In$_{0.3125}$Ga$_{0.6875}$As$_{0.75}$Sb$_{0.25}$/Al$_{0.1875}$Ga$_{0.8125}$As$_{0.8125}$Sb$_{0.1875}$ interface grown on InP(001) / ML-HSE06 + SOC (remark: this method failed a lab check) / electron barrier from the first layer into the second 0.27 eV
Y$_{3}$GaAs$_{4}$ in P$\bar{4}$3m, aluminum-for-arsenic substitution ($\mathrm{Al_{As}}$), in the growth that favours it most / ML-r2SCAN+rVV10 with HSE06 band edges (remark: further charges may be stable) / formation energy with Fermi level in mid gap 2.43 eV
C$_{13}$H$_{14}$ClN$_{3}$O$_{2}$ in P2$_{1}$ / ML-DFT (r2SCAN) / electronic permittivity 2.85
PtBi$_{2}$/BeTe (110) Schottky contact / ML-DFT (r2SCAN) / interface energy 0.72 J/m²